Task: estimate the ML-r²SCAN with spin–orbit coupling result for SbB<sub>2</sub>O<sub>3</sub>F<sub>3</sub> (C2, monoclinic).
Answer: k-linear conduction-band spin-splitting coefficient 0.2502 eV Å

Q: What does ML-r²SCAN+rVV10 give for LaHI<sub>2</sub> (R3m, rhombohedral)?
A: The predicted band gap with SOC is 3.22 eV.